Machine-learning estimates, not calculations

We ran ML-predicted r²SCAN+rVV10 on Pm-3m FeCo(110) on Fddd Sc2Se3(001) (remark: this method failed a lab check: work of separation) and found that its work of separation W_sep is 1.43 J m-2. We ran ML-predicted r²SCAN+rVV10 on CuAu (101) on a KBr (100) substrate (remark: this method failed a lab check: work of separation) and found that its work of separation W_sep is 0.45 J m-2. When FeNi3 (100) on a TaB2 (10-12) substrate is calculated with ML-predicted r²SCAN+rVV10, the work of separation W_sep is 4.11 J m-2. We ran ML-predicted r²SCAN+rVV10 on Tb (10-10) on a HfB2 (10-11) substrate and found that its work of separation W_sep is 3.27 J m-2.